Estimates from a network trained on simulations for known or invented materials (not first-principles results).

BaBi4Ti4O15 (space group P1) by ML-r²SCAN => cohesive energy of the solid 5.56 eV atom⁻¹
Cu$_{8}$O$_{10}$Tl$_{2}$Zr (space group C2/m, no. 12) by ML-r²SCAN => cohesive energy of the solid 4.39 eV atom⁻¹
Be$_{3}$Co$_{2}$CuNi (space group Cmmm, no. 65) by ML-r²SCAN => cohesive energy of the solid 4.41 eV atom⁻¹
AuCaSn$_{3}$ (space group I4mm, no. 107) by ML-r2SCAN+rVV10 => cohesive energy of the solid 3.59 eV atom⁻¹
Pd$_{2}$Pt$_{3}$Zn (space group Fddd, no. 70) by ML-r²SCAN => cohesive energy of the solid 4.72 eV atom⁻¹
LaPd$_{2}$V$_{2}$ (space group C2/m, no. 12) by ML-r²SCAN => cohesive energy of the solid 4.64 eV atom⁻¹
RuTeV (space group P4/nmm, no. 129) by ML-r²SCAN => cohesive energy of the solid 4.72 eV atom⁻¹
Mg12Hg4Te3SeS12 (space group P-1) by ML-r²SCAN => cohesive energy of the solid 3.28 eV atom⁻¹
ScSr$_{8}$ (space group I4/mmm, no. 139) by ML-r²SCAN => cohesive energy of the solid 1.93 eV atom⁻¹
AgHf2Te2 (space group I4/mmm) by ML-r²SCAN => cohesive energy of the solid 4.49 eV atom⁻¹
HgMg$_{6}$Pt$_{2}$ (space group P2$_{1}$/c, no. 14) by ML-r²SCAN => cohesive energy of the solid 2.97 eV atom⁻¹
Al2CoMo2Ir (space group Cmcm) by ML-r2SCAN+rVV10 => cohesive energy of the solid 5.69 eV atom⁻¹